Machine-learning estimates, not calculations

We ran surrogate r²SCAN+rVV10 on the body-centered cubic Mo(110)/trigonal CaCd2As2(0001) interface (remark: this method failed a lab check: work of separation) and found that its ideal work of separation (W_sep) is 2.11 J m-2.
When the orthorhombic SrHfO3(101)/orthorhombic Sr3Sn2O7(100) interface is calculated with surrogate r²SCAN+rVV10, the ideal work of separation (W_sep) is 2.83 J m-2.
We ran surrogate r²SCAN+rVV10 on the Cu3Au-type VIr3(100)/hexagonal NbB2(0001) interface and found that its ideal work of separation (W_sep) is 6.7 J m-2.
When the cubic Co2MnSi(111)/1T-PtTe2(0001) interface is calculated with surrogate r²SCAN+rVV10, the ideal work of separation (W_sep) is 2.51 J m-2.